Task: estimate the ML-DFT-r2SCAN result for an amorphous SiO2/HfO2 stack with an oxide layer whose cations are 75% actinium and 25% tellurium (remark: a learned potential made the glass; this method failed a lab check; the HfO2 is largely crystalline).
Answer: threshold shift -0.65 V

Task: estimate the ML-DFT-r2SCAN result for Ag3Ca3SiP2 (P-62m).
Answer: shear modulus 43 GPa

Q: What does ML-r2SCAN+U give for a neutral oxygen vacancy (V_O) in Co2Sc2SrSi3O12 (I41/acd) (O-rich regime)?
A: The formation energy is 6.1 eV.

Task: estimate the ML-DFT-r2SCAN result for NiFe2ScB (P4/mmm).
Answer: bulk modulus 144 GPa